{"formula": "As2 Co6 Mg1 P2", "sg": "Amm2", "xc": "ML-r²SCAN", "remark": "without LO-TO splitting", "top zone-centre optical mode [cm^-1]": 434}
{"formula": "Al2 S5 Zn2", "sg": "P6₃mc", "xc": "ML-r2SCAN+rVV10", "remark": "without LO-TO splitting", "top zone-centre optical mode [cm^-1]": 544}
{"formula": "CaMgSiO4·H2O", "sg": "Cc", "xc": "ML-r²SCAN", "remark": "without LO-TO splitting", "top zone-centre optical mode [cm^-1]": 3381}
{"formula": "C7 Ga8 Zr1", "sg": "R-3m", "xc": "ML-r²SCAN", "remark": "without LO-TO splitting", "top zone-centre optical mode [cm^-1]": 760}
{"formula": "Ga2 Se5 Si1", "sg": "C222₁", "xc": "ML-r2SCAN+rVV10", "remark": "without LO-TO splitting", "top zone-centre optical mode [cm^-1]": 454}
{"formula": "As2 Ba1 Cd2", "sg": "P-3m1", "xc": "ML-r2SCAN+rVV10", "remark": "without LO-TO splitting", "top zone-centre optical mode [cm^-1]": 165}
{"formula": "P1 Si2 Ti6", "sg": "P-62m", "xc": "ML-r²SCAN", "remark": "without LO-TO splitting", "top zone-centre optical mode [cm^-1]": 461}
{"formula": "Be2 F7 K1 Na2", "sg": "P6₁22", "xc": "ML-r²SCAN", "remark": "without LO-TO splitting", "top zone-centre optical mode [cm^-1]": 908}
{"formula": "Cs1 K1 Na1 Sb1", "sg": "P-3m1", "xc": "ML-r2SCAN+rVV10", "remark": "without LO-TO splitting", "top zone-centre optical mode [cm^-1]": 148}
{"formula": "ordered Ti₀.₈₇₅Zr₀.₁₂₅O₂", "sg": "P-1", "xc": "ML-r²SCAN", "remark": "without LO-TO splitting", "top zone-centre optical mode [cm^-1]": 822}
{"formula": "B2Te3", "sg": "I41md", "xc": "ML-r2SCAN+rVV10", "remark": "without LO-TO splitting", "top zone-centre optical mode [cm^-1]": 701}
{"formula": "AuOF3", "sg": "P-1", "xc": "ML-r2SCAN+U+rVV10", "remark": "without LO-TO splitting", "top zone-centre optical mode [cm^-1]": 1381}
{"formula": "Al2 Fe5", "sg": "R-3m", "xc": "ML-r²SCAN", "remark": "without LO-TO splitting", "top zone-centre optical mode [cm^-1]": 361}
{"formula": "Cr4 Ga1 Li1 Se8", "sg": "F-43m", "xc": "ML-r²SCAN", "remark": "without LO-TO splitting", "top zone-centre optical mode [cm^-1]": 323}
{"formula": "Fe1 Ni1 O5 P1", "sg": "Pnma", "xc": "ML-r2SCAN+U", "remark": "without LO-TO splitting", "top zone-centre optical mode [cm^-1]": 1128}
{"formula": "ordered Sc₀.₅Al₀.₅N", "sg": "I-42d", "xc": "ML-r²SCAN", "remark": "without LO-TO splitting", "top zone-centre optical mode [cm^-1]": 730}
{"formula": "AgGaSe2", "sg": "I-42d", "xc": "ML-r2SCAN+rVV10", "remark": "without LO-TO splitting", "top zone-centre optical mode [cm^-1]": 253}
{"formula": "K2 Na4 O21 W6", "sg": "P-1", "xc": "ML-r²SCAN", "remark": "without LO-TO splitting", "top zone-centre optical mode [cm^-1]": 967}
{"formula": "Hf1 O5 Y2", "sg": "P2₁/c", "xc": "ML-r²SCAN", "remark": "without LO-TO splitting", "top zone-centre optical mode [cm^-1]": 757}
{"formula": "Ba1 P1 Rb1 S4", "sg": "Pnma", "xc": "ML-r2SCAN+rVV10", "remark": "without LO-TO splitting", "top zone-centre optical mode [cm^-1]": 581}
{"formula": "YSc3I3Cl9", "sg": "P21", "xc": "ML-r2SCAN+rVV10", "remark": "without LO-TO splitting", "top zone-centre optical mode [cm^-1]": 370}
{"formula": "O5 Se1 Zn2", "sg": "C2/c", "xc": "ML-r²SCAN", "remark": "without LO-TO splitting", "top zone-centre optical mode [cm^-1]": 795}
{"formula": "Ruddlesden-Popper Sr₂CoO₄", "xc": "ML-r2SCAN+U", "remark": "without LO-TO splitting", "top zone-centre optical mode [cm^-1]": 533}
{"formula": "SrNF", "sg": "C2/m", "xc": "ML-r²SCAN", "remark": "without LO-TO splitting", "top zone-centre optical mode [cm^-1]": 1539}
{"formula": "Bi6 Ir3 Pd2 Te6 Th9", "sg": "P-3m1", "xc": "ML-r²SCAN", "remark": "without LO-TO splitting", "top zone-centre optical mode [cm^-1]": 168}
{"formula": "As1 Cl1 O4 Th1", "sg": "C2/m", "xc": "ML-r²SCAN", "remark": "without LO-TO splitting", "top zone-centre optical mode [cm^-1]": 947}
{"formula": "Hg1 S3 Zn2", "sg": "Fdd2", "xc": "ML-r2SCAN+rVV10", "remark": "without LO-TO splitting", "top zone-centre optical mode [cm^-1]": 334}
{"formula": "Ag2ZnI4", "sg": "Pnma", "xc": "ML-r2SCAN+rVV10", "remark": "without LO-TO splitting", "top zone-centre optical mode [cm^-1]": 179}
{"formula": "CsOAs3", "sg": "P-1", "xc": "ML-HSE", "remark": "without LO-TO splitting", "top zone-centre optical mode [cm^-1]": 717}
{"formula": "MgAg2O2F6", "sg": "P1", "xc": "ML-r2SCAN+U", "remark": "without LO-TO splitting", "top zone-centre optical mode [cm^-1]": 1405}
{"formula": "La2 O4 Sr1", "sg": "I-42d", "xc": "ML-r²SCAN", "remark": "without LO-TO splitting", "top zone-centre optical mode [cm^-1]": 470}
{"formula": "Mg5 Pt5 Sb1", "sg": "P3m1", "xc": "ML-r²SCAN", "remark": "without LO-TO splitting", "top zone-centre optical mode [cm^-1]": 296}